Estimated by a model fitted to DFT

Crystal; Theory; Remark; Work of separation [J/m²]
hexagonal V2AlC(0001) deposited on orthorhombic CaTiO3(100); ML-predicted r2SCAN+rVV10; this method failed a lab check: work of separation; 2.6
P4/mmm TiAlN2(001) [rock salt (100)] on Pnma FeB(210); ML-predicted r2SCAN+rVV10; -; 3
rhombohedral As(0001) deposited on cubic HfC(100); ML-predicted r2SCAN+rVV10; -; 0.9
cubic ScPt(110) deposited on monoclinic Te2O5(001); ML-predicted r2SCAN+rVV10; this method failed a lab check: work of separation; 2.5
tetragonal FeNi(100) deposited on cubic Ir3Ge7(110); ML-predicted r2SCAN+rVV10; -; 3.2
body-centered cubic Nb(110) deposited on orthorhombic Ta5B6(010); ML-predicted r2SCAN+rVV10; -; 5.9
Im-3m W(100) on P4/mbm Hf3Si2(100); ML-predicted r2SCAN+rVV10; -; 5.1
hexagonal LiPd(10-11) deposited on trigonal Ti2O(0001); ML-predicted r2SCAN+rVV10; -; 3.6
cubic LaMg(110) deposited on antifluorite Rh2P(110); ML-predicted r2SCAN+rVV10; -; 3.6
Na(110) on SnO2(101); ML-predicted r2SCAN+rVV10; this method failed a lab check: a work of adhesion's change between two substrates; 2.1
cubic Fe3O4(100) deposited on tetragonal TlInSe2(211); ML-predicted r2SCAN+rVV10; this method failed a lab check: work of separation; 0.6
cubic YPt3(100) deposited on orthorhombic LaAsTe(001); ML-predicted r2SCAN+rVV10; this method failed a lab check: work of separation; 2.5